Predictions of a model fitted to DFT for possibly hypothetical materials.

According to ML-r2SCAN with HSE06 band edges, a substitutional chromium impurity at the arsenic site (Cr_As) in BaAs₂O₆ [C2/c] (remark: further charges may be stable) has a transition level above valence band (0/-1) of 3.34 eV.

At the ML-r2SCAN meta-GGA level, the (001) face of ScAuZn₄ [I-4m2] shows a surface energy of 1.24 J/m².

At the ML-r2SCAN meta-GGA level, CaAg₂Hg₂O₄ [P4/nbm] shows a hole mass of 1.63 m_e.

At the ML-r2SCAN meta-GGA level, a largely disordered BaLa gate electrode on Al₂O₃ (remark: a learned potential made the glass) shows a unrelaxed work of separation of 3.13 J/m².

According to ML-HSE06 hybrid DFT, CsRbKI₃ [I4/mmm] has a predicted band gap of 4.76 eV.

At the ML-r2SCAN meta-GGA level, the (0001) face of Hf₃Ga₂B₄ [P-6m2] shows a surface energy of 1.05 J/m².

According to ML-r2SCAN meta-GGA, La₆ZnIrPt₂ [R3] has a bulk modulus of 46.2 GPa.

According to an ML model of a dielectric-dependent hybrid + SOC, AgNbO₃/LaScO₃ on a (001) SrTi₀.₅Ge₀.₅O₃ substrate (remark: this method failed a lab check) has a hole barrier from the first layer into the second of 0.83 eV.